Estimates for ideal, clean interfaces

- R-3 MgTiO3(0001) on C2/c CaGa4O7(20-1): ML-estimated r2SCAN+rVV10 work per unit area to separate the interface into two free surfaces 2.26 J/m2